C₈H₆O₅Mg in Pca2₁, no. 29 | ML-hybrid DFT (HSE06) | estimated energy band gap: 4.50 eV
Cs₆Na₃F₂ in P-31m, no. 162 | ML-hybrid DFT (HSE06) | estimated energy band gap: 0.00 eV
MgGa₂SiN₄ in Cmc2₁, no. 36 | ML-DD-r2SCANH | estimated energy band gap: 4.85 eV
Bi₆SO₁₂ in R-3, no. 148 | ML-G0W0 with spin-orbit coupling | estimated energy band gap: 3.61 eV
CsCu₃Zn₂V₂O₁₀Cl in C2, no. 5 | ML-hybrid DFT (HSE06) | estimated energy band gap: 3.26 eV
Cs2MgBeAs2 in Ibam | ML-G0W0 with spin-orbit coupling | estimated energy band gap: 2.19 eV
Ga₅N₃S₃ in Pmm2, no. 25 | ML-hybrid DFT (HSE06) | estimated energy band gap: 2.02 eV
Mn₉Ga₈S₂₀ in P3m1, no. 156 | ML-hybrid DFT (HSE06) | estimated energy band gap: 1.21 eV
CsNaLi₆Si₈S₂₀ in Pm, no. 6 | ML-hybrid DFT (HSE06) | estimated energy band gap: 4.18 eV
Ti₃Pd₂Pt₂O₄F₃ in C2/c, no. 15 | ML-hybrid DFT (HSE06) | estimated energy band gap: 0.00 eV
BiAl(BO₃)₂ in P-31c, no. 163 | ML-hybrid DFT (HSE06) | estimated energy band gap: 5.14 eV
Sr₂SiSe₄ in P2₁/m, no. 11 | ML-hybrid DFT (HSE06) | estimated energy band gap: 3.07 eV
MnBr₆F₂ in C2/m, no. 12 | ML-hybrid DFT (HSE06) | estimated energy band gap: 0.00 eV
LaFe₂PO₇ in C2/c, no. 15 | ML-hybrid DFT (HSE06) | estimated energy band gap: 3.67 eV
Y6S5 in C2/m | ML-hybrid DFT (HSE06) | estimated energy band gap: 0.00 eV
Y₃AlTe₆ in Cmc2₁, no. 36 | ML-hybrid DFT (HSE06) | estimated energy band gap: 1.62 eV
Sr₂Mg₃S₅ in Cmcm, no. 63 | ML-hybrid DFT (HSE06) | estimated energy band gap: 3.47 eV
Fr₃Nb₃I₁₀Br₆O in P3m1, no. 156 | ML-hybrid DFT (HSE06) | estimated energy band gap: 1.53 eV
boron selenide (B₂Se₃) in P6₃mc, no. 186 | ML-QSGW | estimated energy band gap: 3.11 eV
HfGe in Cmcm, no. 63 | ML-hybrid DFT (HSE06) | estimated energy band gap: 0.00 eV
Bi₄Nb₁₀TcTeO₃₆ in P-1, no. 2 | ML-hybrid DFT (HSE06) | estimated energy band gap: 2.58 eV
La₁₀H₁₃Br₃O₇ in P2₁, no. 4 | ML-hybrid DFT (HSE06) | estimated energy band gap: 3.83 eV
Ga₁₄Si₄Te₂₁Se in P6₃/m, no. 176 | ML-hybrid DFT (HSE06) | estimated energy band gap: 1.55 eV
Cu₅Si₂S₇ in Cc, no. 9 | ML-hybrid DFT (HSE06) | estimated energy band gap: 0.00 eV